Q: What does ML-DFT-r2SCAN give for non-crystalline 81SiO2-19La2O3 (mol%) (remark: a learned potential made the glass)?
A: The estimated gap with tail states is 4.55 eV.